{"formula": "monoclinic Ba8AsN2", "sg": "C2/m, no. 12", "xc": "ML-r²SCAN", "ρ(300 K) [μΩ-cm]": 99}
{"formula": "rhombohedral Sn3Cr2Y15C2N3", "sg": "R3m, no. 160", "xc": "ML-GGA-PBEsol", "ρ(300 K) [μΩ-cm]": 148}
{"formula": "hexagonal Sn3Zr5B", "sg": "P63/mcm, no. 193", "xc": "ML-r²SCAN", "ρ(300 K) [μΩ-cm]": 61}
{"formula": "tetragonal Pd6MoV9Y2C8", "sg": "P-4m2, no. 115", "xc": "ML-r²SCAN", "ρ(300 K) [μΩ-cm]": 66}
{"formula": "SmZn2", "sg": "Imma", "xc": "ML-r²SCAN", "ρ(300 K) [μΩ-cm]": 54}
{"formula": "cubic Be2PtPd", "sg": "Fm-3m, no. 225", "xc": "ML-GGA-PBEsol", "ρ(300 K) [μΩ-cm]": 5.9}
{"formula": "tetragonal Ni7ScSr2P3", "sg": "I-4m2, no. 119", "xc": "ML-GGA-PBEsol", "ρ(300 K) [μΩ-cm]": 32.0}
{"formula": "trigonal Ta2MoN3", "sg": "P-3m1, no. 164", "xc": "ML-r²SCAN", "ρ(300 K) [μΩ-cm]": 27.3}
{"formula": "hexagonal U2LuGe", "sg": "P63/mmc, no. 194", "xc": "ML-GGA-PBEsol", "ρ(300 K) [μΩ-cm]": 96}
{"formula": "tetragonal Ru3Ta2Mg5", "sg": "P4/m, no. 83", "xc": "ML-r²SCAN", "ρ(300 K) [μΩ-cm]": 38.5}
{"formula": "Zn9Rh5Au4", "sg": "I4/mmm", "xc": "ML-GGA-PBEsol", "ρ(300 K) [μΩ-cm]": 7.4}
{"formula": "hexagonal GaV3NbGe2B", "sg": "P-6m2, no. 187", "xc": "ML-r²SCAN", "ρ(300 K) [μΩ-cm]": 54}
{"formula": "Ca3RhGa3", "sg": "C2/m", "xc": "ML-r²SCAN", "ρ(300 K) [μΩ-cm]": 57}
{"formula": "hexagonal WFe10Al13Sc", "sg": "P63mc, no. 186", "xc": "ML-GGA-PBEsol", "ρ(300 K) [μΩ-cm]": 109}
{"formula": "orthorhombic GaCeAs", "sg": "Cmcm, no. 63", "xc": "ML-r²SCAN", "ρ(300 K) [μΩ-cm]": 52}
{"formula": "tetragonal GaFeMn2", "sg": "P4/mmm, no. 123", "xc": "ML-GGA-PBEsol", "ρ(300 K) [μΩ-cm]": 39.2}